# ML estimates for real and hypothetical materials

C16F24MnN6O10S4 [P-1] was studied in ML-r2SCAN+rVV10, where its density equals 2.3 g/cm³.
Within ML-r²SCAN, Sr₈Nd₇GdAg₈S₈O₁₆ [P3m1, #156] is found to have a highest polar longitudinal frequency of 571 cm-1.
Rb₂Bi₂(TeO₃)₃F₂ [Cm, #8] was studied in ML-r²SCAN, where its vibrational free energy (200 K) equals 27 meV/atom.
URu₂In₁₀ intermetallic [Cmcm, #63] was studied in ML-r²SCAN, where its elastic constant (C13) equals 55 GPa.
Within ML-r2SCAN+U shifted to the HSE06 gap, VP₂O₇ [Fdd2, #43] is found to have an estimated onset above band gap of 0.57 eV.
YAgP₂Se₇ [P3̄1c, #163] was studied in ML-r2SCAN+rVV10, where its gap slope with pressure equals -67 meV/GPa.
LaMg₆Ag₂ intermetallic [P4/mmm, #123] was studied in ML-r²SCAN, where its reflectance (633 nm) equals 76 %.
the cesium indium gold chloride Cs₁₅InAu₁₂Cl₄ [Fm3̄m, #225] was studied in ML-r2SCAN shifted to the HSE06 gap, where its efficiency of an ideal solar cell 0.5 μm thick by direct absorption equals 16 %.